Q: What does ML-r2SCAN+rVV10 give for a Mn₂Au (001)/Zr₅Al₃C (101̄0) junction (remark: this method failed a lab check)?
A: The work of separation is 3.24 J/m².

Task: estimate the ML-r2SCAN+rVV10 result for non-crystalline In₀.₄₄Ge₀.₃₁Zn₀.₁₃Sn₀.₁₂O₁.₆₅ (remark: a learned potential made the glass).
Answer: density 5.98 g/cm³